Output of a DFT surrogate for materials that may not exist (not first-principles results):

We ran ML-r2SCAN meta-GGA on Ti3Zr9Ge2C13 (P4/nmm, No. 129) and found that its ε_2^inter(2 eV) is 15. When Mg2Ti4GaSnN4 (P4/mmm) is calculated with ML-r2SCAN+rVV10, the ε_2^inter(2 eV) is 14. When Ga2Cu2Pa (P4/nmm, No. 129) is calculated with ML-r2SCAN meta-GGA, the ε_2^inter(2 eV) is 18. When GaZn2La3 (Cmmm, No. 65) is calculated with ML-r2SCAN meta-GGA, the ε_2^inter(2 eV) is 22. When Zn5La4In4 (I4/m) is calculated with ML-r2SCAN meta-GGA, the ε_2^inter(2 eV) is 23. We ran ML-r2SCAN meta-GGA on Mn2V3Zn3Co6Ag3 (Cmm2) and found that its ε_2^inter(2 eV) is 28. When GaPt2LaP (P4/nmm, No. 129) is calculated with ML-r2SCAN meta-GGA, the ε_2^inter(2 eV) is 11. When SrPGa (R3m, No. 160) is calculated with ML-r2SCAN meta-GGA, the ε_2^inter(2 eV) is 7. We ran ML-r2SCAN meta-GGA on Ca2Y (Immm, No. 71) and found that its ε_2^inter(2 eV) is 9. We ran ML-r2SCAN meta-GGA on Sc9Hf5La2Sb14 (P3m1, No. 156) and found that its ε_2^inter(2 eV) is 13. We ran ML-r2SCAN meta-GGA on Mg4Au2Sn (R-3m) and found that its ε_2^inter(2 eV) is 27. When Ga8Mn (I4/mmm, No. 139) is calculated with ML-r2SCAN meta-GGA, the ε_2^inter(2 eV) is 33.